Calculated results with some random noise added

## monoclinic HfO2, Sr on Hf's site next to a vacancy of O
approximate HSE06 results
remark: the host may rearrange around Sr_Hf–v_O(+2); a lower state of Sr_Hf–v_O(+2) may be missing
+2/0 thermodynamic level below the CBM: 5.02 eV